Q: What does ML-DFT (r2SCAN) give for a neutral vacancy on the N sublattice (VN) in La3Al2InSe3N4 [No. 166] (N-rich conditions)?
A: The energy of formation is 2.72 eV.

Q: What does ML-DFT (r2SCAN) give for a neutral vacancy on the O sublattice (VO) in La2RuCoO6 [No. 14] (O-rich conditions)?
A: The energy of formation is 4.39 eV.

Q: What does ML-r2SCAN+U give for a neutral vacancy on the O sublattice (VO) in Ni(NH3)2C2O4 [No. 15] (O-rich conditions)?
A: The energy of formation is 4.02 eV.

Q: What does ML-DFT (r2SCAN) give for a neutral vacancy on the Cu sublattice (VCu) in Cu12NiPt2Au9 [No. 139] (Cu-rich conditions)?
A: The energy of formation is 0.64 eV.

Task: estimate the ML-DFT (r2SCAN) result for a neutral Zr vacancy in BaZr5PaN10 [Pm] (Zr-rich).
Answer: energy of formation 7.78 eV

Task: estimate the ML-r2SCAN+U result for a neutral vacancy on the Sr sublattice (VSr) in Rb2SrPbF6 [No. 14] (Sr-rich conditions).
Answer: energy of formation 10.87 eV

Q: What does ML-DFT (r2SCAN) give for a neutral vacancy on the Fe sublattice (VFe) in FeIr2 [No. 12] (Fe-rich conditions)?
A: The energy of formation is 2.00 eV.

Task: estimate the ML-DFT (r2SCAN) result for a neutral vacancy on the Sb sublattice (VSb) in Pt6SnSb [No. 99] (Sb-rich conditions).
Answer: energy of formation 1.09 eV

Q: What does ML-DFT (r2SCAN) give for a neutral vacancy on the Cr sublattice (VCr) in Hf5Cr15Cu6P40Pd4 [No. 217] (Cr-rich conditions)?
A: The energy of formation is 2.15 eV.

Task: estimate the ML-DFT (r2SCAN) result for a neutral vacancy on the Pt sublattice (VPt) in Pt2InTe3 [No. 164] (Pt-rich conditions).
Answer: energy of formation 1.57 eV

Task: estimate the ML-DFT (r2SCAN) result for a neutral Te vacancy in Cs4Ag2Te3 [Pm] (Te-rich).
Answer: energy of formation 2.86 eV

Q: What does ML-DFT (r2SCAN) give for a neutral Mn vacancy in Pd2MnAl [I4/mmm] (Mn-rich)?
A: The energy of formation is 1.12 eV.

Task: estimate the ML-r2SCAN+U result for a neutral vacancy on the Sb sublattice (v_Sb) in VSb2O5 [No. 62] (Sb-rich conditions).
Answer: energy of formation 3.01 eV

Task: estimate the ML-DFT (r2SCAN) result for a neutral Pt vacancy in SrPtY [Pnma] (Pt-rich).
Answer: energy of formation 3.33 eV

Task: estimate the ML-DFT (r2SCAN) result for a neutral vacancy on the Tb sublattice (VTb) in Tb2Co8Pd2PbAu [No. 1] (Tb-rich conditions).
Answer: energy of formation 3.36 eV

Task: estimate the ML-DFT (r2SCAN) result for a neutral vacancy on the Fe sublattice (VFe) in MnFe3Sn4 [No. 123] (Fe-rich conditions).
Answer: energy of formation -0.05 eV

Q: What does ML-DFT (r2SCAN) give for a neutral W vacancy in BaWO4 [P2/c] (W-rich)?
A: The energy of formation is 13.32 eV.

Task: estimate the ML-r2SCAN+U result for a neutral O vacancy in TlSiO2 [R-3m] (O-rich).
Answer: energy of formation 5.23 eV

Task: estimate the ML-DFT (r2SCAN) result for a neutral vacancy on the Sb sublattice (VSb) in Sr3SbO6 [No. 148] (Sb-rich conditions).
Answer: energy of formation 7.98 eV

Task: estimate the ML-DFT (r2SCAN) result for a neutral C vacancy in Ti3W3C2N2 [P3m1] (C-rich).
Answer: energy of formation 0.91 eV

Q: What does ML-r2SCAN+rVV10 give for a neutral vacancy on the N sublattice (VN) in C16H12Pt2N8 [No. 2] (N-rich conditions)?
A: The energy of formation is 2.05 eV.

Task: estimate the ML-DFT (r2SCAN) result for a neutral vacancy on the Y sublattice (VY) in Y3O8 [No. 148] (Y-rich conditions).
Answer: energy of formation 12.23 eV

Task: estimate the ML-DFT (r2SCAN) result for a neutral vacancy on the O sublattice (VO) in InMoO4(O2) [No. 44] (O-rich conditions).
Answer: energy of formation 0.40 eV

Task: estimate the ML-DFT (r2SCAN) result for a neutral vacancy on the O sublattice (VO) in Y2P4O13 [No. 20] (O-rich conditions).
Answer: energy of formation 4.08 eV

Q: What does ML-DFT (r2SCAN) give for a neutral Ir vacancy in TiSnIr [P4/nmm] (Ir-rich)?
A: The energy of formation is 1.79 eV.

Task: estimate the ML-DFT (r2SCAN) result for a neutral N vacancy in Hf3ZrN [Cmcm] (N-rich).
Answer: energy of formation 4.38 eV

Task: estimate the ML-DFT (r2SCAN) result for a neutral vacancy on the Si sublattice (VSi) in USi4Te3Ir3 [No. 189] (Si-rich conditions).
Answer: energy of formation 1.50 eV

Q: What does ML-DFT (r2SCAN) give for a neutral Al vacancy in ZnAlON [Pmc21] (Al-rich)?
A: The energy of formation is 9.68 eV.

Task: estimate the ML-r2SCAN+rVV10 result for a neutral vacancy on the Ge sublattice (VGe) in K2GeTeS2 [No. 12] (Ge-rich conditions).
Answer: energy of formation 1.92 eV

Task: estimate the ML-DFT (r2SCAN) result for a neutral vacancy on the Ge sublattice (VGe) in K5Sr2AgGe4 [No. 189] (Ge-rich conditions).
Answer: energy of formation 1.40 eV

Q: What does ML-r2SCAN+U give for a neutral vacancy on the O sublattice (VO) in Ca3Ni2O6 [No. 167] (O-rich conditions)?
A: The energy of formation is 2.38 eV.

Q: What does ML-DFT (r2SCAN) give for a neutral vacancy on the Rh sublattice (VRh) in RhIr5P [No. 123] (Rh-rich conditions)?
A: The energy of formation is 1.68 eV.